Estimated by a model fitted to DFT

Q: What does ML-predicted r²SCAN+rVV10 give for ZrH2(101) (I4/mmm) on a ThOSe(001) (P4/nmm) substrate (remark: this method failed a lab check: work of separation)?
A: The work of separation is 0.78 J/m².

Task: estimate the ML-predicted r²SCAN+rVV10 result for Co(110) (Fm-3m) on a Li2CN2(101) (I4/mmm) substrate (remark: this method failed a lab check: work of separation).
Answer: work of separation 0.84 J/m²

Task: estimate the ML-predicted r²SCAN+rVV10 result for ThRh3(110) (Pm-3m) on a Zr5Te6(10-11) (P-3m1) substrate.
Answer: work of separation 2.82 J/m²

Q: What does ML-predicted r²SCAN+rVV10 give for P63/mcm Nb5N6(10-10) on Cmcm InPO4(011) (remark: this method failed a lab check: work of separation)?
A: The work of separation is 2.37 J/m².

Q: What does ML-predicted r²SCAN+rVV10 give for Au(110) (Fm-3m) on a Mg2GeO4(111) (Fd-3m) substrate (remark: this method failed a lab check: work of separation)?
A: The work of separation is 1.49 J/m².

Task: estimate the ML-predicted r²SCAN+rVV10 result for Mo3Al2C(100) (P4132) on an YSb(100) (Fm-3m) substrate.
Answer: work of separation 2.12 J/m²

Task: estimate the ML-predicted r²SCAN+rVV10 result for YNi2(110) (Fd-3m) on a P2O5(100) (Pnma) substrate (remark: this method failed a lab check: work of separation).
Answer: work of separation 2.54 J/m²

Task: estimate the ML-predicted r²SCAN+rVV10 result for SmRh(110) (Pm-3m) on a SiO2(10-11) (P3221) substrate (remark: this method failed a lab check: work of separation).
Answer: work of separation 2.98 J/m²